Surrogate-model predictions

4H-SiC, substitutional I on the Si sublattice next to Mg in place of one Si atom by ML-HSE06 → energy lowering upon pairing, I_Si(+2) + Mg_Si(-2) → I_Si–Mg_Si(0) 1.93 eV
LiTaO3 (space group R3c), migration of interstitial antimony, rhombohedral, charge +3 by estimated HSE06 → activation energy for migration 2.09 eV
rutile GeO2, Sc on Ge's site next to interstitial Cr by estimated HSE06 → Fermi-level-dependent binding energy at mid-gap 1.31 eV
wurtzite GaN (space group P63mc), single Cr interstitial in the first coordination shell of Ga at an interstitial site by ML-HSE06 → pair binding energy at total charge +5 -1.76 eV
monoclinic ZrO2 (space group P21/c), Cu atom occupying a Zr site paired with a Hf atom occupying a Zr site by estimated HSE06 (remark: shallow levels aren't counted) → -1/-2 level, VBM-referenced 1.97 eV
Cu (space group Fm-3m), vanadium migration by the vacancy mechanism, fcc, on Cu's site, paired with a vacancy of Cu by ML-estimated r²SCAN → migration barrier 0.76 eV
Hf0.5Zr0.5O2 in hafnia's polar orthorhombic form, with Hf and Zr in alternate (001) planes, nearest-neighbor pair of substitutional In on the Zr sublattice and substitutional Ca on the Hf sublattice by ML-estimated HSE06 (remark: shallow levels aren't counted) → ε(-1/-3) − E_V 1.45 eV
monoclinic HfO2 (space group P21/c), first-neighbour pair formed by a single Y atom replacing Hf and the O_i defect by estimated HSE06 → Fermi-level-dependent binding energy at mid-gap -0.07 eV